Learned estimates of DFT results for materials that may not exist (not calculations)

ML-r²SCAN gives BiPCl6 in P-1 a mean sound speed of 1.51 km/s. ML-r²SCAN gives the V-Nb-Cr compound V$_{2}$Nb$_{2}$Cr in #12 a mean sound speed of 2.44 km/s. ML-r²SCAN predicts that the Pd-In-Zn compound PdIn$_{4}$Zn$_{5}$ in #123 has a mean sound speed of 1.69 km/s. ML-r²SCAN predicts that Hf3ZrN2 in C2/m has a mean sound speed of 3.14 km/s. ML-r²SCAN predicts that lithium protactinium sulfide (LiPa$_{2}$S$_{5}$) in #15 has a mean sound speed of 2.67 km/s. ML-r²SCAN gives Sc3RuIn8 in R3m a mean sound speed of 2.46 km/s. ML-r²SCAN gives the Ca-Pt-Cu compound Ca$_{5}$Pt$_{4}$Cu in #99 a mean sound speed of 2.16 km/s. ML-r²SCAN predicts that SrLi2CaAg2O4 in I41/amd has a mean sound speed of 2.88 km/s. ML-r2SCAN+rVV10 predicts that Sr10Pr4O3 in I4/mmm has a mean sound speed of 2.27 km/s. ML-r²SCAN predicts that hafnium copper nitride (Hf$_{10}$Cu$_{6}$N) in #162 has a mean sound speed of 2.34 km/s. ML-r²SCAN predicts that MgNi2OsC in P4/mmm has a mean sound speed of 3.59 km/s. ML-r2SCAN+rVV10 predicts that C$_{14}$H$_{11}$ZrClN$_{4}$S in #2 has a mean sound speed of 2.05 km/s. ML-r²SCAN gives scandium trialuminide (ScAl$_{3}$) in #194 a mean sound speed of 5.02 km/s. ML-r²SCAN gives cobalt monocarbide (CoC) in #63 a mean sound speed of 4.84 km/s. ML-r²SCAN gives the Sr-Mg-Al compound SrMgAl$_{2}$ in #63 a mean sound speed of 3.73 km/s. ML-r²SCAN gives NdNi2Ge in #180 a mean sound speed of 2.42 km/s. ML-r²SCAN gives KRb2NiO2 in #139 a mean sound speed of 1.98 km/s. ML-r²SCAN predicts that the Nb-Co-Au compound Nb$_{2}$Co$_{2}$Au in #127 has a mean sound speed of 3.21 km/s. ML-r²SCAN predicts that the Sc-Ru-Cu compound Sc$_{2}$Ru$_{3}$Cu in #166 has a mean sound speed of 2.51 km/s. ML-r2SCAN+rVV10 predicts that ZrH in P-3m1 has a mean sound speed of 2.81 km/s. ML-r2SCAN+rVV10 gives Zn2CrF8 in P-1 a mean sound speed of 2.72 km/s. ML-r2SCAN+U predicts that Ti2Mn11S6O32 in C2/m has a mean sound speed of 3.51 km/s. ML-r²SCAN gives the Nb-W-Al compound Nb$_{3}$WAl$_{4}$ in #123 a mean sound speed of 3.48 km/s. ML-r2SCAN+U gives barium iron tantalum oxide (Ba$_{4}$FeTaO$_{8}$) in #65 a mean sound speed of 3.12 km/s. ML-r²SCAN predicts that the Sc-Ir-Sn compound Sc$_{6}$IrSn$_{2}$ in #189 has a mean sound speed of 2.86 km/s. ML-r2SCAN+U gives AuOF$_{3}$ in #19 a mean sound speed of 1.43 km/s. ML-r²SCAN predicts that calcium zinc chloride (CaZnCl$_{4}$) in #141 has a mean sound speed of 2.50 km/s. ML-r2SCAN+rVV10 predicts that platinum tantalum selenide (PtTa$_{2}$Se$_{6}$) in #12 has a mean sound speed of 1.82 km/s. ML-r2SCAN+rVV10 gives SrGe2S5 in Fd-3m a mean sound speed of 2.56 km/s. ML-r²SCAN predicts that La3PdB7 in Cmcm has a mean sound speed of 3.92 km/s. ML-r²SCAN gives ScGa3Al2 in Cmmm a mean sound speed of 2.91 km/s. ML-r²SCAN predicts that AcAu in Pnma has a mean sound speed of 1.34 km/s.